Learned estimates of DFT results for real and hypothetical materials (not calculations).

CaLa2Mn8 in C2/m | ML-r2SCAN meta-GGA | reflectance at a wavelength of 550 nm 52.6 %
Sc2Al3Pd in Pmm2 | ML-r2SCAN meta-GGA | reflectance at a wavelength of 550 nm 51.4 %
Ba2 Cu1 Pt3 Sn4 in P-4m2, #115 | ML-r2SCAN meta-GGA | reflectance at a wavelength of 550 nm 58.7 %
Fe6 Ge1 La2 Zn1 in C2/m, #12 | ML-r2SCAN meta-GGA | reflectance at a wavelength of 550 nm 54.7 %
Au1 Ba1 O2 Te1 Ti4 Zr1 in P4/mmm, #123 | ML-r2SCAN meta-GGA | reflectance at a wavelength of 550 nm 47.9 %
Ag6 Ca4 Cu1 Ga1 Sn9 in P4/mmm, #123 | ML-r2SCAN meta-GGA | reflectance at a wavelength of 550 nm 55.7 %
N4 Ni7 Sr3 in Immm, #71 | ML-r2SCAN meta-GGA | reflectance at a wavelength of 550 nm 39.2 %
Au1 Sc1 Te3 in P2₁/m, #11 | ML-r2SCAN+rVV10 | reflectance at a wavelength of 550 nm 40.9 %
Mo1 Ni1 Pd2 in P4/mmm, #123 | ML-r2SCAN meta-GGA | reflectance at a wavelength of 550 nm 64.6 %
Cr1 Cu1 Ru1 W1 in Pmmm, #47 | ML-r2SCAN meta-GGA | reflectance at a wavelength of 550 nm 62.5 %
Cu7 Ni15 Pd24 Pt4 in C2/m, #12 | ML-r2SCAN meta-GGA | reflectance at a wavelength of 550 nm 65.7 %
Mg5Zn2Sn2 in Cmce | ML-r2SCAN meta-GGA | reflectance at a wavelength of 550 nm 76.0 %
Cu3 Ga12 Zn1 in P4/mmm, #123 | ML-r2SCAN meta-GGA | reflectance at a wavelength of 550 nm 87.9 %
Mg1 P2 Pt2 Y1 in P6₃/mmc, #194 | ML-r2SCAN meta-GGA | reflectance at a wavelength of 550 nm 42.5 %
LaSc12S11 in Pmmm | ML-r2SCAN+rVV10 | reflectance at a wavelength of 550 nm 54.9 %
Ag1 Se3 Sn1 in C2/m, #12 | ML-r2SCAN+rVV10 | reflectance at a wavelength of 550 nm 31.6 %